These calculated values have been blurred a little, so none is exact.

Within approximate HSE06 hybrid DFT, the binding energy E_b (Bi_Ge• + C_Ge× ⇌ (Bi_Ge–C_Ge)•, > 0 is attractive) for a complex of a substitutional bismuth atom and a substitutional carbon atom (Bi_Ge–C_Ge) in diamond-cubic germanium comes to about 0.3 eV.
With approximate HSE06 hybrid DFT, the binding energy E_b (Sc_Hf′ + V_O•• ⇌ (Sc_Hf–V_O)•, > 0 is attractive) for Sc on Hf's site next to a vacancy of O in HfZrO4 (Pc, an ordered alloy) is about 0.9 eV.
As for vacancy-assisted diffusion of substitutional calcium on zinc sites in zinc telluride (ZnTe) (F4̄3m, no. 216, zinc-blende, doubly negative), the energy of the highest saddle point for an impurity jump with approximate r2SCAN meta-GGA comes out at 0.40 eV.
According to approximate r2SCAN meta-GGA, the ΔE (substituting for Ga in bulk In₀.₅Ga₀.₅P, relative to the main interface site) for Fe in place of Al, Ga or In at the interface of In0.5Al0.5P on In0.5Ga0.5P(001) (1.55×10¹⁴ per cm²) equals about 0.0 eV.
